Machine-learning estimates, not calculations

When vanadium (V, which isn't a vacancy) on Si's site next to interstitial Mn in 4H-SiC (space group P63mc) is calculated with surrogate HSE06, the binding energy (Fermi level at the valence band maximum, energy cost of separating the pair) is 0.01 eV.

When the W–I complex (WHf–IO) in hafnium oxide (HfO₂) (space group Pca2₁, No. 29) is calculated with estimated HSE06, the binding energy (I_O′ + W_Hf′ → (I_O–W_Hf)′′, energy cost of separating the pair) is 1.89 eV.

When the Re–Fe complex (ReGa–FeGa) in wurtzite GaN is calculated with ML-HSE06, the binding energy (Fe_Ga′ + Re_Ga× → (Fe_Ga–Re_Ga)′, energy cost of separating the pair) is 0.45 eV.

We ran ML-HSE06 on the F–Sc complex (Fᵢ–Sc_Zn) in indium gallium zinc oxide (InGaZnO₄) (space group P2/m, No. 10) (atomically ordered alloy) and found that its binding energy (neutral pair from neutral constituents, energy cost of separating the pair) is 2.84 eV.

We ran estimated HSE06 on the Mn–Li complex (MnZr–LiZr) in monoclinic ZrO₂ (space group P2₁/c, No. 14) and found that its binding energy (Li_Zr• + Mn_Zr• → (Li_Zr–Mn_Zr)••, energy cost of separating the pair) is 0.39 eV.

When the vacancy–Ag complex (VN–AgSi) in Si₂N₂O (space group Cmc2₁, No. 36) is calculated with ML-estimated HSE06, the binding energy (neutral pair from neutral constituents, energy cost of separating the pair) is 5.67 eV.

We ran surrogate HSE06 on the vacancy–C complex (VGa–CO) in beta-Ga₂O₃ (space group C2/m, No. 12) and found that its binding energy (C_O•••• + V_Ga• → (C_O–V_Ga)•••••, energy cost of separating the pair) is 6.91 eV.

We ran ML-predicted HSE06 on the Sn–Li complex (SnAl–LiAl) in alpha-Al₂O₃ (space group R-3c, No. 167) and found that its binding energy (Li_Al′′ + Sn_Al′ → (Li_Al–Sn_Al)′′′, energy cost of separating the pair) is -0.57 eV.